Provenance: each value below was estimated by a machine-learned model emulating the named method, and none was calculated or measured. Some random noise has been added.

The ML-predicted r2SCAN best-site segregation energy (interface minus semiconductor interior) for the Re/Si(111) heterointerface hosting the Nb interstitial (remark: an idealized interface) is about -1.6 eV.
Q: What is the ML-predicted r2SCAN segregation energy per atom (most stable interface position minus a position inside the semiconductor) for W at an interstitial site at the TaN/Si(111) interface (remark: an idealized interface)? A: -0.8 eV.
When the amorphous Ho2Si2O7/Si(001) heterointerface hosting a single Co interstitial (remark: an idealized interface; a learned potential made the glass) is treated with ML-predicted r2SCAN, the solute segregation energy (energy with the dopant at its preferred interface site less that with it in the semiconductor) is about -0.1 eV.
Our ML-predicted r2SCAN estimate of the dopant segregation energy (positive if the dopant prefers the semiconductor interior to every interface site) for one Zr atom in an interstitial position at the interface that SiGe(110) forms with Ba (remark: an idealized interface) is -2.1 eV.
We report the ML-predicted r2SCAN solute segregation energy (energy with the dopant at its preferred interface site less that with it in the semiconductor) for the In_Ge substitutional defect at the Ge(111) face beneath a layer of ScPd3 (remark: an idealized interface) as -1.1 eV.
The ML-predicted r2SCAN segregation energy (energy change on moving the dopant from inside the semiconductor to its most stable interface site) for the Zr6FeAl2/Si(001) heterointerface hosting C on a host lattice site (remark: an idealized interface) is -0.8 eV.
Density functional theory with ML-predicted r2SCAN puts the best-site segregation energy for N at an interstitial site sitting between the Yb (fcc) film and the Si(110) surface (remark: an idealized interface) at -2.7 eV.
What does ML-predicted r2SCAN give for the dopant segregation energy (best interface site relative to the semiconductor interior, negative if the interface is preferred) of a substitutional Ge atom in the interfacial region of LaIr5 (relaxed from COD 1523280)/Si(111) (remark: an idealized interface)? 0.1 eV.
The interface segregation energy obtained with ML-predicted r2SCAN for the Ti interstitial where Os meets Si(001) (remark: an idealized interface) is -2.6 eV.
